Estimates, from a fitted model

# ML-estimated Young's modulus [GPa]; ML-estimated melting temperature [K]; ML-estimated bulk modulus K [GPa]
B6Bi = 303 2023 145
Ce0.9Hf0.1N = 186 2434 143
SrH2O2 (P-3m1) = 48.1 1007 31.4
Hf0.43Nb0.57B2 = 546 3323 272
Fe0.9Ni0.1 (Im-3m) = 185 1665 148
Hf3SiC2 (P63/mmc) = 321 2983 197
Zr2Ba3Se7 = 65 1704 56
Ta2H9C9NO7 = 23.1 632 15.9